Surrogate-model predictions

Formula  Case  Method  Result
litharge-type SnO  complex of Al on the Sn site and an extra, interstitial K atom  ML-predicted HSE06  binding energy in the neutral charge state 0.74 eV
diamond cubic Si  nickel interstitial beside interstitial nitrogen  ML-predicted HSE06  defect-pair binding energy for N_i(+1) + Ni_i(0) → N_i–Ni_i(+1) 0.76 eV